Ga4Ge3O12 (C2/m, no. 12) / ML-HSE06 / predicted least direct gap 4.16 eV
Sn2MgBaGe2Se6 (P21, no. 4) / ML-r²SCAN+rVV10 / predicted least direct gap 1.28 eV